Estimated by a model fitted to DFT

Formula	Functional	Remark	Work of separation [J/m²]
TaN(10-10) [P-6m2] deposited on orthorhombic Li2PdO2(011)	ML-r2SCAN+rVV10	this method failed a lab check: work of separation	0.78
trigonal Sc2C(01-11) deposited on rhombohedral PtTe(0001)	ML-r2SCAN+rVV10	-	1.48
tetragonal Ir3Si(001) deposited on monoclinic La2Si2O7(011)	ML-r2SCAN+rVV10	this method failed a lab check: work of separation	1
hexagonal WS2(0001) deposited on cubic Si(110)	ML-r2SCAN+rVV10	-	0.3